Surrogate-model predictions

ML-DFT-HSE06 gives a complex of a substitutional fluorine impurity at the arsenic site and an arsenic vacancy (F_As–V_As) in zinc blende AlAs a binding energy (positive if they attract) (F_As(+1) + v_As(+1) → F_As–v_As(+2)) of 0.56 eV.

ML-estimated DFT-HSE06 gives a complex of bismuth at a substitutional site and chlorine in an interstitial position (Bi_Ge–Clᵢ) in Ge-I a binding energy (positive if they attract) (Bi_Ge(+1) + Cl_i(0) + e⁻ → Bi_Ge–Cl_i(0)) of 0.41 eV.